Approximate values from a learned model for possibly hypothetical materials (not first-principles results):

Calculations on a (100)-oriented Bi₁₂Ca₇Li₂₅As surface in Pnma with ML-r2SCAN+rVV10 yield an ionization potential of 3.1 eV.
Calculations on amorphous In63Si37 oxynitride with 16% N with ML-r2SCAN+rVV10 (remark: a learned potential made the glass) yield a mass per unit volume of 5.4 g cm⁻³.
With ML-r2SCAN with hybrid band edges, we obtain for amorphous AlNdO3 on monolayer WS2 (remark: a learned potential made the glass; this method failed a lab check; 4f levels left out) a ΔE_c (AlNdO₃ minus WS₂) of 2.9 eV.
With ML-HSE06+SOC, we obtain for the In₀.₅Al₀.₂₅Ga₀.₂₅As/In₀.₅₆₂₅Ga₀.₄₃₇₅As₀.₅₆₂₅Sb₀.₄₃₇₅ heterojunction, coherently strained to (001)-oriented GaSb (remark: this method failed a lab check) a conduction band offset of In₀.₅₆₂₅Ga₀.₄₃₇₅As₀.₅₆₂₅Sb₀.₄₃₇₅ with respect to In₀.₅Al₀.₂₅Ga₀.₂₅As of 0.0 eV.
With ML-r2SCANh, we obtain for Li2O in Fm-3m an electronic part of the relative permittivity (ε_el) of 2.6.
Calculations on a MgPd(111)/Rb₂O(111) junction with ML-r2SCAN+rVV10 (remark: this method failed a lab check) yield an ideal work of separation (W_sep) of 0.7 J/m2.
Calculations on PbS(100) grown on Mg₂Sn(110) with ML-r2SCAN+rVV10 with HSE06 band edges yield a valence band offset of PbS with respect to Mg₂Sn of -1.0 eV.
With ML-r2SCAN+rVV10, we obtain for BiRbCl₄ in P2/c a valence-band hole effective mass of 3.0 m₀.
With ML-r2SCAN+rVV10, we obtain for amorphous In₀.₉₇La₀.₀₃O₁.₅ (remark: a learned potential made the glass) a mass per unit volume of 6.9 g cm⁻³.
With ML-HSE06, we obtain for substitutional magnesium on the cadmium site (MgCd) in SnCdP₂ in I4̄2d (remark: further charges may be stable) a (−1/0) level relative to the valence band maximum of 1.7 eV.
Calculations on the In₀.₇₅Al₀.₂₅P/In₀.₅₆₂₅Al₀.₄₃₇₅As heterojunction, coherently strained to (001)-oriented GaAs with ML-HSE06+SOC (remark: this method failed a lab check) yield a valence band offset of In₀.₇₅Al₀.₂₅P with respect to In₀.₅₆₂₅Al₀.₄₃₇₅As of -0.5 eV.
With ML-r2SCAN, we obtain for a-HfSiO₄ with an Au₃Ba metal gate (remark: a learned potential made the glass; this method failed a lab check) a gate electrode EWF of 3.7 eV.